Estimates, from a fitted model

For each compound: ML-estimated band gap energy [electron-volts]; ML-estimated room-temperature thermal conductivity [W/m·K]
LuN3O9 = 4.56 1.84
KCeTeS = 2.20 1.45
AgZrN2 = 1.86 7.8
InP5O14 = 6.00 2.77
Rb3BiTe3 (space group P2_13) = 1.23 0.492
Cs2Pt(BrO3)6 = 2.73 1.16
Dy3WO6Cl3 = 3.56 1.60
Sr12Al3P3N8 = 1.32 1.74